Estimates, from a fitted model

Table. ML-estimated band-gap energy [eV].
Li9 Rb4 Sb4 Se12 = 2.07
Ho2 Rb2 Sb2 Se9 = 1.44
K2FeSnSe4 = 1.41
SBi1.3Sb0.7Te2 = 0.30
Cs2 La1 P2 S7 = 3.47
Mg1 Nd2 S4 (Pnma) = 2.70
Al0.98In0.02P = 2.49
Ge1 Sb2 Sr3 Te8 = 0.41